# Estimates from a network trained on simulations for possibly hypothetical materials (not simulated directly)

With an ML model of a dielectric-dependent hybrid + SOC, we obtain for a PbZrO3/BaGeO3 heterostructure, strained to KNbO3 (001) (remark: this method failed a lab check) an electron barrier from the first layer into the second of -2.19 eV.
Calculations on a β-Al0.5In0.25Ga1.25O3/β-(Al0.25Ga0.75)2O3 heterostructure, strained to β-Al0.25Ga1.75O3 (010) with an ML model of a dielectric-dependent hybrid + SOC (remark: this method failed a lab check) yield an electron barrier from the first layer into the second of 0.28 eV.